Neural-network predictions for possibly hypothetical materials (not calculations).

Calculations on amorphous As93Ti7 oxide with ML-r2SCAN (remark: a learned potential made the glass) yield an estimated band gap Eg including band-tail states of 3.18 eV.
With ML-r2SCAN+D3, we obtain for non-crystalline Te48As26Sb16Si10 (remark: a learned potential made the glass) an estimated energy gap excluding band tails of 1.11 eV.
With ML-r2SCAN+D3, we obtain for non-crystalline Te70Se15Ga10Si5 (remark: a learned potential made the glass) an estimated energy gap excluding band tails of 0.99 eV.
Calculations on non-crystalline Se55Te33Ga7Si5 with ML-r2SCAN+D3 (remark: a learned potential made the glass) yield an estimated energy gap excluding band tails of 1.18 eV.
With ML-HSE06, we obtain for non-crystalline Si0.5Ta0.27Al0.23O1.12N0.6 (remark: a learned potential made the glass) an estimated band gap Eg including band-tail states of 3.50 eV.
Calculations on non-crystalline Si0.56Mg0.31Ti0.13O1.01N0.45 with ML-HSE06 (remark: a learned potential made the glass) yield an estimated band gap Eg including band-tail states of 3.32 eV.
Calculations on non-crystalline Sb58Se35Ge7 with ML-HSE06 (remark: a learned potential made the glass) yield an estimated energy gap excluding band tails of 1.33 eV.
With ML-r2SCAN, we obtain for non-crystalline Si0.54Al0.37Ta0.09O1.42N0.29 (remark: a learned potential made the glass) an estimated band gap Eg including band-tail states of 3.26 eV.
Calculations on non-crystalline GeO2-doped TiO2 (15 mol% GeO2) with ML-HSE06 (remark: a learned potential made the glass) yield an estimated band gap Eg including band-tail states of 3.87 eV.
With ML-HSE06, we obtain for non-crystalline Si0.73Ta0.2Ti0.07O1.28N0.55 (remark: a learned potential made the glass) an estimated band gap Eg including band-tail states of 3.23 eV.
With ML-r2SCAN+D3, we obtain for amorphous Ga19As16Te65 (remark: a learned potential made the glass) an estimated energy gap excluding band tails of 1.02 eV.
With ML-r2SCAN+D3, we obtain for non-crystalline Te51Ge28Se12Si9 (remark: a learned potential made the glass) an estimated energy gap excluding band tails of 1.08 eV.
With ML-r2SCAN+D3, we obtain for non-crystalline As52Se26Sb16Ga6 (remark: a learned potential made the glass) an estimated energy gap excluding band tails of 1.30 eV.
Calculations on non-crystalline Se34S29As28Ge9 with ML-HSE06 (remark: a learned potential made the glass) yield an estimated energy gap excluding band tails of 2.51 eV.
With ML-HSE06, we obtain for non-crystalline Mg0.52Si0.48O0.76N0.48 (remark: a learned potential made the glass) an estimated band gap Eg including band-tail states of 3.99 eV.
With ML-HSE06, we obtain for non-crystalline MgO/La2O3/Al2O3-doped SiO2 (5.2 mol% MgO, 2.6 mol% La2O3 and 1.6 mol% Al2O3) (remark: a learned potential made the glass) an estimated band gap Eg including band-tail states of 5.89 eV.